Estimates for ideal, clean interfaces

R-3c Zr3O(0001) on a P6_3/mmc Ta2AlC(0001) substrate was studied in surrogate r2SCAN+rVV10, where its ideal work of separation equals 4.78 J m-2.
P4_2/mnm FeGa3(111) on a P-3m1 CaMg2As2(0001) substrate was studied in surrogate r2SCAN+rVV10, where its ideal work of separation equals 1.21 J m-2.
Fm-3m PrH2(110) on Im-3m Ta(100) was studied in surrogate r2SCAN+rVV10, where its ideal work of separation equals 2.36 J m-2.
I4/mcm Mo5Si3(100) on a P4_2/mmc PtS(101) substrate was studied in surrogate r2SCAN+rVV10 (remark: this method failed a lab check: work of separation), where its ideal work of separation equals 2.62 J m-2.
Within surrogate r2SCAN+rVV10, R-3c LaCuO3(11-20) on a P6_3/mmc AlTi4N3(0001) substrate is found to have an ideal work of separation of 7.27 J m-2.
Within surrogate r2SCAN+rVV10, P6_3/mmc Sr(10-10) on a Cmcm BaPd(010) substrate is found to have an ideal work of separation of 0.68 J m-2.
P6_3/mmc Tm(10-11) on a Cmcm YGe(001) substrate was studied in surrogate r2SCAN+rVV10, where its ideal work of separation equals 2.13 J m-2.
Within surrogate r2SCAN+rVV10, P6_3/mmc Ti3Al(0001) on a C2/m TaSb2(001) substrate is found to have an ideal work of separation of 3.68 J m-2.
P-42_1c Pd4S(110) on a Pnma PdGe(011) substrate was studied in surrogate r2SCAN+rVV10, where its ideal work of separation equals 3.2 J m-2.
Within surrogate r2SCAN+rVV10, Cu(111) on B-ended TiB2(0001) (aluminium diboride structure) (remark: this method has passed no lab check, and failed one on pairs that react) is found to have an ideal work of separation of 4.1 J m-2.
Within surrogate r2SCAN+rVV10, Im-3m Fe(100) on a P4/nmm SnO(001) substrate (remark: this method failed a lab check: work of separation) is found to have an ideal work of separation of 1.37 J m-2.
Within surrogate r2SCAN+rVV10, I4_1md TaAs(001) on a Fm-3m LiH(100) substrate (remark: this method failed a lab check: work of separation) is found to have an ideal work of separation of 0.31 J m-2.
Within surrogate r2SCAN+rVV10, Im-3m Mo(110) on a Pm-3m NdZn(100) substrate is found to have an ideal work of separation of 3.55 J m-2.
Within surrogate r2SCAN+rVV10, I4/mmm In(001) on I4/mmm VNi3(001) is found to have an ideal work of separation of 2.72 J m-2.
Within surrogate r2SCAN+rVV10, Pm-3m TmTl(110) on a Fm-3m TaN(100) substrate is found to have an ideal work of separation of 2.07 J m-2.
Ibam Ba2ZnBi2(010) on a Fm-3m BaTe(100) substrate was studied in surrogate r2SCAN+rVV10, where its ideal work of separation equals 0.74 J m-2.